Source of all values: a machine-learned model estimating the named method's output, not calculations or measurements. Some random noise has been added.

When ZnSe with the Mo_i defect sitting right next to As on the Se sublattice (remark: all defects neutral) is treated with surrogate HSE06, the defect-pair binding energy is 2.66 eV.
The table lists the surrogate r2SCAN solute segregation energy (energy with the dopant at its preferred interface site less that with it in the semiconductor) for an interstitial W atom sitting between the IrGe (MnP type) film and the Si(111) surface (remark: an idealized interface) as -2.45 eV.
Property: binding energy (drop in energy from two distant neutral defects to one neutral pair); system: a pair of adjacent defects in Ge comprising Hf substituting for Ge and H at an interstitial site; surrogate HSE06 value: 1.8 eV.
The pair binding energy (energy of the isolated neutral defects minus that of the neutral pair) obtained with surrogate HSE06 for Si at a site normally held by Se paired with an adsorbed Ru atom at nearest-neighbour distance in monolayer MoSe2 is 1.8 eV.
Surrogate HSE06 predicts the total cluster binding energy for a vacancy with two In and two Be on neighbouring lattice sites in germanium (remark: all defects neutral) to be about 3.33 eV.
In the case of the Mn interstitial next to a substitutional Sb atom in silicon, the pair binding energy (energy of the isolated neutral defects minus that of the neutral pair) from surrogate HSE06 is 0.1 eV.
